Estimated by a model fitted to DFT

surrogate r2SCAN+rVV10 predicts that P21/c Pt5Se4(001) on F-43m CdS(110) (remark: this method failed a lab check: work of separation) has a work of separation of 0.6 J/m². surrogate r2SCAN+rVV10 gives a film of Pb (001) on ZrC (110) (remark: this method has passed no lab check, and failed one on pairs that react) a work of separation of 2.1 J/m². surrogate r2SCAN+rVV10 gives a film of RuAl (110) on YTaO₄ (010) (remark: this method failed a lab check: a work of adhesion's change between two substrates) a work of separation of 1.2 J/m². surrogate r2SCAN+rVV10 gives Bi₂Te₂S (0001) covered by TiO₂ (112) (I4₁/amd) a work of separation of 0.2 J/m².